# Predictions of a model fitted to DFT for materials that may not exist (not simulated directly)

RhLa2Ba (0001) [R3m]
functional: ML-r2SCAN meta-GGA
adsorption energy of S by r2SCAN: -3.2 eV

CuBiSe (010) [Pmn2_1]
functional: ML-RPBE
adsorption energy of H by RPBE: 0.6 eV

AgBaAs (10-12) [P6_3/mmc]
functional: ML-RPBE
adsorption energy of O by RPBE: 0.2 eV

Sn3CuTi5 (10-10) [P6_3/mcm]
functional: ML-r2SCAN meta-GGA
adsorption energy of H by r2SCAN: -1.1 eV

MoNb2B2 (201) [P4/mbm]
functional: ML-r2SCAN meta-GGA
adsorption energy of H by r2SCAN: -1.1 eV

Ni2LaGe2 (10-10) [P-3m1]
functional: ML-r2SCAN meta-GGA
adsorption energy of O by r2SCAN: -1.8 eV

ordered Sc3Ti3MnSi0.5Ge0.5 (11-1) [Pm]
functional: ML-r2SCAN meta-GGA
adsorption energy of F by r2SCAN: -3.2 eV

Nb3S (110) [Pm-3n]
functional: an ML model of the study of adsorption in HSE06+D4 (starting from r2SCAN's structures)
adsorption energy of O by HSE06+D4: -2.4 eV

GeP2Se6 (3-1-21) [R3]
functional: an ML model of the study of adsorption in HSE06+D4 (starting from r2SCAN+rVV10's structures)
adsorption energy of H by HSE06+D4: 0.0 eV

SrBa2Si6 (11-22) [P6/mmm]
functional: ML-r2SCAN meta-GGA
adsorption energy of F by r2SCAN: -2.0 eV

GaCa2Ge (100) [P2_1/m]
functional: an ML model of the study of adsorption in HSE06 (starting from r2SCAN's structures)
adsorption energy of HCOO by HSE06: -3.3 eV

ZnAl2Ta2Se4O17 (010) [Pmn2_1]
functional: an ML model of the study of adsorption in HSE06 (starting from r2SCAN's structures)
adsorption energy of F by HSE06: 1.6 eV